Estimates for ideal, clean interfaces

estimated r2SCAN+rVV10 gives trigonal PtSe2 (0001) on a hexagonal ZnO (0001)A substrate (remark: this method failed a lab check: work of separation) a work of separation of 0.67 J/m².

estimated r2SCAN+rVV10 predicts that Im-3m Cr(100) on I4/mmm Gd2BiO2(001) has a work of separation of 2.3 J/m².

estimated r2SCAN+rVV10 predicts that cubic Pd3Sn (110) on a tetragonal TiAl (101) substrate has a work of separation of 3.7 J/m².

estimated r2SCAN+rVV10 predicts that Ba (110) deposited on Ti-terminated PbTiO3 (100) (remark: this method failed a lab check: a work of adhesion's change between two substrates) has a work of separation of 2 J/m².

estimated r2SCAN+rVV10 gives cubic CoSi (100) on a hexagonal ZrB2 (10-11) substrate a work of separation of 3.35 J/m².

estimated r2SCAN+rVV10 predicts that cubic LaZn (110) on a monoclinic Pd7Se2 (001) substrate has a work of separation of 3.2 J/m².

estimated r2SCAN+rVV10 predicts that Rh(001) on TiSi(210) (FeB structure) (remark: this method has passed no lab check, and failed one on pairs that react) has a work of separation of 4.99 J/m².

estimated r2SCAN+rVV10 gives tetragonal Ta5Si3 (101) on an α-BiTaO4 (010) substrate (remark: this method failed a lab check: work of separation) a work of separation of 2.65 J/m².

estimated r2SCAN+rVV10 predicts that Ir (001) deposited on TiAl-terminated Ti3AlN (001) (remark: this method has passed no lab check, and failed one on pairs that react) has a work of separation of 5.56 J/m².

estimated r2SCAN+rVV10 gives hexagonal Dy (0001) on a cubic K2SiF6 (111) substrate (remark: this method failed a lab check: work of separation) a work of separation of 0.54 J/m².

estimated r2SCAN+rVV10 predicts that cubic LaZn (111) on a tetragonal CuAlS2 (103) substrate (remark: this method failed a lab check: work of separation) has a work of separation of 1.92 J/m².

estimated r2SCAN+rVV10 gives P63/mmc Cd(10-11) on Pnma TiB(001) a work of separation of 2.59 J/m².